Estimates for ideal, clean interfaces

Task: estimate the surrogate r²SCAN+rVV10 result for a film of P6/mmm LaZn5 (0001) on Pnnm FeAs2 (001) (remark: this method failed a lab check: work of separation).
Answer: work per unit area to separate the interface into two free surfaces 2.31 J/m²